Surrogate-model predictions

ML-r2SCAN+rVV10 gives cubic Li₂AgSb(110) deposited on tetragonal HgCdTe₂(112) [zincblende (110)] a work of interfacial separation of 1.05 J/m2.

ML-r2SCAN+rVV10 gives hexagonal CdS(10-10) deposited on tetragonal PbClF(001) a work of interfacial separation of 0.33 J/m2.

ML-r2SCAN+rVV10 predicts that cubic MgPd(110) deposited on cubic GaAs(110) (remark: this method failed a lab check: work of separation) has a work of interfacial separation of 1.59 J/m2.

ML-r2SCAN+rVV10 predicts that α-NdB₃O₆(10-1) deposited on cubic MgAl₂O₄(100) has a work of interfacial separation of 1.61 J/m2.

ML-r2SCAN+rVV10 gives P63/mmc PtSb(10-11) on Cmcm ZrTe5(010) a work of interfacial separation of 0.84 J/m2.

ML-r2SCAN+rVV10 gives tetragonal SrNb₄O₆(001) deposited on tetragonal Zr₃Te(100) a work of interfacial separation of 1.93 J/m2.

ML-r2SCAN+rVV10 predicts that Pm-3m RuAl(100) on Pm-3m Ti3InN(100) has a work of interfacial separation of 7.18 J/m2.

ML-r2SCAN+rVV10 gives P-62m CaAgAs(10-10) on P312 SrGeTeO6(11-22) a work of interfacial separation of 1.58 J/m2.

ML-r2SCAN+rVV10 predicts that body-centered cubic Li(100) deposited on face-centered cubic Rh(110) has a work of interfacial separation of 3.24 J/m2.

ML-r2SCAN+rVV10 gives the interface between CuZn(110) and Al-terminated 211 MAX-type V₂AlC(0001) (remark: this method has passed no lab check, and failed one on pairs that react) a work of separation (WoS) of 2.89 J/m2.

ML-r2SCAN+rVV10 gives hexagonal V₂AlC(0001) deposited on orthorhombic GeAsSe(001) (remark: this method failed a lab check: work of separation) a work of interfacial separation of 2.44 J/m2.

ML-r2SCAN+rVV10 predicts that α-Th(110) deposited on orthorhombic SrCaGe(100) (remark: this method failed a lab check: work of separation) has a work of interfacial separation of 1.24 J/m2.

ML-r2SCAN+rVV10 gives R-3m Sb2Te3(0001) on Fm-3m Cs2PtCl6(111) a work of interfacial separation of 0.24 J/m2.

ML-r2SCAN+rVV10 predicts that cubic PtAl(100) deposited on cubic KCl(100) (remark: this method failed a lab check: work of separation) has a work of interfacial separation of 0.39 J/m2.

ML-r2SCAN+rVV10 gives Pm-3m Pd3Sn(100) on P63/mmc Hf(0001) a work of interfacial separation of 5.18 J/m2.

ML-r2SCAN+rVV10 gives the interface between Cu(001) and CrB-type NbB(111) (remark: this method has passed no lab check, and failed one on pairs that react) a work of separation (WoS) of 3.4 J/m2.

ML-r2SCAN+rVV10 gives hexagonal TaB₂(10-11) deposited on orthorhombic Na₂PtO₂(011) (remark: this method failed a lab check: work of separation) a work of interfacial separation of 0.71 J/m2.

ML-r2SCAN+rVV10 gives P4/mmm FePt(001) on R-3m CaCN2(01-12) (remark: this method failed a lab check: work of separation) a work of interfacial separation of 1.21 J/m2.

ML-r2SCAN+rVV10 gives cubic ZrC(100) deposited on orthorhombic Si₂CN₄(100) (remark: this method failed a lab check: work of separation) a work of interfacial separation of 2.09 J/m2.

ML-r2SCAN+rVV10 gives cubic YMg(100) deposited on hexagonal Nb₂GaC(0001) a work of interfacial separation of 2.99 J/m2.

ML-r2SCAN+rVV10 predicts that orthorhombic Ag₂SeO₄(001) deposited on rhombohedral RbTmO₂(0001) has a work of interfacial separation of 0.52 J/m2.

ML-r2SCAN+rVV10 predicts that the interface between Re(0001) and MnP-type PtSi(011) (remark: this method has passed no lab check, and failed one on pairs that react) has a work of separation (WoS) of 3.4 J/m2.

ML-r2SCAN+rVV10 predicts that orthorhombic CaZrO₃(100) deposited on cubic Co₃O₄(110) has a work of interfacial separation of 2.54 J/m2.

ML-r2SCAN+rVV10 gives monoclinic Nb₂Se(001) deposited on L21 Co₂MnGe(111) a work of interfacial separation of 2.58 J/m2.

ML-r2SCAN+rVV10 gives rhombohedral Ti₈C₅(0001) deposited on cubic BP(111)A (remark: this method failed a lab check: work of separation) a work of interfacial separation of 4.94 J/m2.

ML-r2SCAN+rVV10 predicts that cubic Nb₃Sn(110) deposited on half-Heusler LiAlSi(110) (remark: this method failed a lab check: work of separation) has a work of interfacial separation of 3.31 J/m2.

ML-r2SCAN+rVV10 predicts that fcc Cu(111) deposited on α-Ti₂Se(100) has a work of interfacial separation of 2.75 J/m2.

ML-r2SCAN+rVV10 predicts that orthorhombic FeAl₃Si₂(001) deposited on cubic LiBr(100) (remark: this method failed a lab check: work of separation) has a work of interfacial separation of 0.37 J/m2.

ML-r2SCAN+rVV10 gives Pm-3m NbO(110) on C2/m CuAl(001) a work of interfacial separation of 2.53 J/m2.

ML-r2SCAN+rVV10 predicts that Fd-3m YIr2(100) on Pm-3m ScRh3(110) has a work of interfacial separation of 3.99 J/m2.

ML-r2SCAN+rVV10 gives hexagonal ScB₂(10-11) deposited on tetragonal Sr₄As₂O(001) (remark: this method failed a lab check: work of separation) a work of interfacial separation of 1.07 J/m2.

ML-r2SCAN+rVV10 gives β-Ta₂N(10-10) deposited on orthorhombic ZnGeN₂(100) (remark: this method failed a lab check: work of separation) a work of interfacial separation of 3.36 J/m2.